Approximate values from a learned model for possibly hypothetical materials (not first-principles results)

ML-r²SCAN run on Zn2Cu2As6N12O [Cc] finished: electronic permittivity = 5.84